Learned estimates of DFT results for real and hypothetical materials (not calculations).

MgCd4Te5 (I-4m2), Cu on Mg's site by ML-r2SCAN+rVV10 with HSE06 band edges (remark: further charges may be stable) -> (1+/0) donor level above the valence band 0.0 eV
melt-quenched amorphous (SiO2)0.817(Ga2O3)0.13(In2O3)0.053 by ML-r2SCAN+rVV10 (remark: a learned potential made the glass) -> ΔE_form -2.6 eV/atom